Machine-learning estimates, not calculations

CsCl-type YbIn(111)/hexagonal Tm(0001); estimated r2SCAN+rVV10; work of separation (WoS) 2.41 J/m^2
Pm-3m MgAu(111) on Imm2 SrSi6N8(010); estimated r2SCAN+rVV10 (remark: this method failed a lab check: work of separation); work of separation (WoS) 1.57 J/m^2
bcc Na(110)/cubic ScS(100); estimated r2SCAN+rVV10; work of separation (WoS) 0.44 J/m^2
cubic Li2Te(110)/tetragonal Na2HgO2(001); estimated r2SCAN+rVV10; work of separation (WoS) 0.36 J/m^2
Ir(111) on TaN-ended TaN(10−11) (tungsten carbide structure); estimated r2SCAN+rVV10 (remark: this method has passed no lab check, and failed one on pairs that react); interfacial cleavage energy 3.83 J/m^2
monoclinic MgV2O6(10-1)/orthorhombic GeS(100); estimated r2SCAN+rVV10; work of separation (WoS) 0.51 J/m^2
cubic LaRh2(111)/cubic NaCl(100); estimated r2SCAN+rVV10 (remark: this method failed a lab check: work of separation); work of separation (WoS) 0.51 J/m^2
tetragonal Mo5Si3(110)/TiO2(101) (P4_2/mnm); estimated r2SCAN+rVV10 (remark: this method failed a lab check: work of separation); work of separation (WoS) 1.93 J/m^2
cubic BN(110)/cubic GaSb(110); estimated r2SCAN+rVV10; work of separation (WoS) 0.32 J/m^2
tetragonal Ti5Te4(110)/tetragonal ZnP2(001); estimated r2SCAN+rVV10 (remark: this method failed a lab check: work of separation); work of separation (WoS) 0.61 J/m^2
L12 CuAu3(100)/orthorhombic Pd3Te2(110); estimated r2SCAN+rVV10; work of separation (WoS) 2.2 J/m^2
cubic LaPb3(100)/B2 TbMg(100); estimated r2SCAN+rVV10; work of separation (WoS) 2.1 J/m^2